1. monolayer MoSSe (S side down) on VS2: ML-r²SCAN+rVV10 with HSE06 band edges (remark: this method failed a lab check) electron Schottky barrier 1.11 eV
2. orthorhombic BaMgSe3Ti (Pnma, no. 62), Mg-on-Ti antisite: ML-r²SCAN with HSE06 band edges (remark: further charges may be stable) transition level ε(0/-) measured from the VBM 1.06 eV
3. monoclinic AlY5 (C2/m, no. 12): ML-r²SCAN estimated electronic band gap 0.00 eV
4. β-AlGaO3/β-(AlxIn1−x)2O3 (x = 0.75) heterojunction, pseudomorphic on β-Al1.25In0.5Ga0.25O3(−201): an ML model of a dielectric-dependent hybrid+SOC (remark: this method failed a lab check) band offset VBM(first layer) − VBM(second layer) -0.06 eV